Q: What does ML-r2SCAN+rVV10 with HSE06 band edges give for BaSnO3(100) with a LaCuOSe(100) overlayer?
A: The valence-band edge of LaCuOSe above that of BaSnO3 is 2.42 eV.